Surrogate-model predictions

Crystal, Space group, System, Method, Migration barrier [eV]
SiC, F-43m, "Cl migration by the vacancy mechanism, 3C, on C's site, paired with a vacancy of C, charge -1", ML-estimated HSE06, 4.13